Properties predicted by machine learning for known or invented materials (not simulated directly)

Compound	Space group	Case	Method	Result
rhombohedral Ce2 Mn1 Te4	R-3m, No. 166	at 300 K	ML-r2SCAN+rVV10	lattice thermal conductivity without isotope scattering 1.88 W m⁻¹ K⁻¹
AgLiAl2Te2Se2	C2	-	ML-r2SCAN+rVV10	isotopically pure average lattice thermal conductivity at 300 K (r2SCAN, BTE) 1.95 W m⁻¹ K⁻¹
Li10Ce3Fe3O16	P-1	at 300 K	ML-r2SCAN+U	lattice thermal conductivity without isotope scattering 2.66 W m⁻¹ K⁻¹
Cs2MnTlAsF9	I4/mmm	at 300 K	ML-r2SCAN+U	lattice thermal conductivity without isotope scattering 0.53 W m⁻¹ K⁻¹
orthorhombic Hg1 I4 Mg1	Cmcm, No. 63	-	ML-r²SCAN	isotopically pure average lattice thermal conductivity at 300 K (r2SCAN, BTE) 0.41 W m⁻¹ K⁻¹
CoSi2O5	Aem2	at 300 K	ML-r2SCAN+U	lattice thermal conductivity without isotope scattering 3.7 W m⁻¹ K⁻¹
monoclinic Cu1 F16 Sb2 Xe2	P21/m, No. 11	at 300 K	ML-r2SCAN+U	lattice thermal conductivity without isotope scattering 0.63 W m⁻¹ K⁻¹
trigonal Mg3 N3 Sc1	P-31m, No. 162	at 300 K	ML-r²SCAN	lattice thermal conductivity without isotope scattering 8.6 W m⁻¹ K⁻¹
monoclinic Ca1 Cl1 O2 Y1	C2/m, No. 12	at 300 K	ML-r2SCAN+U	lattice thermal conductivity without isotope scattering 5.0 W m⁻¹ K⁻¹
BeGaBTe4	I-4	-	ML-r²SCAN	isotopically pure average lattice thermal conductivity at 300 K (r2SCAN, BTE) 10.4 W m⁻¹ K⁻¹
orthorhombic Ba3 In2 P4	Pnma, No. 62	at 300 K	ML-r2SCAN+rVV10	lattice thermal conductivity without isotope scattering 1.58 W m⁻¹ K⁻¹
orthorhombic Mo1 O6 Sc2	P212121, No. 19	at 300 K	ML-r²SCAN	lattice thermal conductivity without isotope scattering 3.5 W m⁻¹ K⁻¹
monoclinic Co1 La2 O14 S2 Te2	P21/c, No. 14	at 300 K	ML-r2SCAN+U	lattice thermal conductivity without isotope scattering 1.08 W m⁻¹ K⁻¹
Al2Tl3InCoSe7	P2	at 300 K	ML-r2SCAN+rVV10	lattice thermal conductivity without isotope scattering 0.38 W m⁻¹ K⁻¹
monoclinic Ce1 Cs4 Gd1 S20 Sb10	Cm, No. 8	at 300 K	ML-r2SCAN+rVV10	lattice thermal conductivity without isotope scattering 0.64 W m⁻¹ K⁻¹
orthorhombic Nd1 O9 Ta3	Pnma, No. 62	at 300 K	ML-r²SCAN	lattice thermal conductivity without isotope scattering 4.5 W m⁻¹ K⁻¹
tetragonal Ag1 In1 Mg2 S4	I-42m, No. 121	-	ML-r²SCAN	isotopically pure average lattice thermal conductivity at 300 K (r2SCAN, BTE) 3.22 W m⁻¹ K⁻¹
triclinic As2 Ca1 I8	P-1, No. 2	-	ML-r2SCAN+rVV10	isotopically pure average lattice thermal conductivity at 300 K (r2SCAN, BTE) 0.36 W m⁻¹ K⁻¹
rhombohedral Ag3 P2 Rb3	R-3m, No. 166	at 300 K	ML-r²SCAN	lattice thermal conductivity without isotope scattering 0.77 W m⁻¹ K⁻¹
Ra2AcOsO6	Fm-3m	at 300 K	ML-r²SCAN	lattice thermal conductivity without isotope scattering 2.68 W m⁻¹ K⁻¹
Ba3P4	Fdd2	at 300 K	ML-r2SCAN+rVV10	lattice thermal conductivity without isotope scattering 1.58 W m⁻¹ K⁻¹
AgLuCr2O8	I-4m2	at 300 K	ML-r²SCAN	lattice thermal conductivity without isotope scattering 1.93 W m⁻¹ K⁻¹
CrO3	Pc	temperature: 300	ML-r²SCAN	isotopically pure average lattice thermal conductivity at 300 K (r2SCAN, BTE) 1.79 W m⁻¹ K⁻¹
cubic Ca2 Ga1 O6 Ru1	Fm-3m, No. 225	at 300 K	ML-r²SCAN	lattice thermal conductivity without isotope scattering 6.0 W m⁻¹ K⁻¹
Tm2Mg2PbS7	I-42m	at 300 K	ML-r²SCAN	lattice thermal conductivity without isotope scattering 2.12 W m⁻¹ K⁻¹
MgMoO4·H2O	P-1	at 300 K	ML-r²SCAN	lattice thermal conductivity without isotope scattering 3.3 W m⁻¹ K⁻¹
orthorhombic Ba1 Cu1 S3 Sm1	Cmcm, No. 63	at 300 K	ML-r2SCAN+rVV10	lattice thermal conductivity without isotope scattering 2.36 W m⁻¹ K⁻¹
hexagonal potassium metastannate	P63/mcm, No. 193	at 300 K	ML-r²SCAN	lattice thermal conductivity without isotope scattering 6.1 W m⁻¹ K⁻¹
orthorhombic Gd2 Ni2 O5	Pbam, No. 55	at 300 K	ML-r2SCAN+U	lattice thermal conductivity without isotope scattering 3.7 W m⁻¹ K⁻¹
Te2O	P63mc	at 300 K	ML-r2SCAN+rVV10	lattice thermal conductivity without isotope scattering 2.47 W m⁻¹ K⁻¹
Ag5Ge10Bi5Se18S12	C2/c	at 300 K	ML-r2SCAN+rVV10	lattice thermal conductivity without isotope scattering 0.38 W m⁻¹ K⁻¹
monoclinic Al1 Ca1 Ge1 N3	Cc, No. 9	temperature: 300	ML-r2SCAN+rVV10	isotopically pure average lattice thermal conductivity at 300 K (r2SCAN, BTE) 23.4 W m⁻¹ K⁻¹